Ta2Co/3C-SiC (110) Schottky contact
functional: ML-r2SCAN meta-GGA
γ_int: 1.97 J/m²

ErGa2 on Ga2AsSb(001)
functional: ML-r2SCAN meta-GGA
γ_int: 0.36 J/m²

HfSi on diamond(001)
functional: ML-r2SCAN meta-GGA
γ_int: 3.61 J/m²

TiRu/α-Ga2O3 (11-20) Schottky contact
functional: ML-r2SCAN meta-GGA
γ_int: -2.16 J/m²

YPb2/GaN (000-1) Schottky contact
functional: ML-r2SCAN meta-GGA
γ_int: 0.61 J/m²

ZrRh3 on Ga2AsP(001)
functional: ML-r2SCAN meta-GGA
γ_int: 0.00 J/m²

Pt7Cu/GaSb (100) Schottky contact
functional: ML-r2SCAN meta-GGA
γ_int: -0.75 J/m²

YC2/BeTe (110) Schottky contact
functional: ML-r2SCAN meta-GGA
γ_int: -0.50 J/m²

Sn4As3/In2AsP (110) Schottky contact
functional: ML-r2SCAN meta-GGA
γ_int: 0.53 J/m²

YCu2/Si (100) Schottky contact
functional: ML-r2SCAN meta-GGA
γ_int: -0.35 J/m²

α-FeSi2/GaN (000-1) Schottky contact
functional: ML-r2SCAN meta-GGA
γ_int: 0.89 J/m²

Sr/BeTe (001) Schottky contact
functional: ML-r2SCAN meta-GGA
γ_int: -2.74 J/m²

TaIr3 on InAlAs2(001)
functional: ML-r2SCAN meta-GGA
γ_int: 1.30 J/m²

PtSn4/Si (110) Schottky contact, with H segregated at the interface
functional: ML-r2SCAN meta-GGA
γ_int: 0.66 J/m²

HfSi2/GaN (0001) Schottky contact
functional: ML-r2SCAN meta-GGA
γ_int: 0.32 J/m²

Ta2C/AlAs (110) Schottky contact
functional: ML-r2SCAN meta-GGA
γ_int: 1.50 J/m²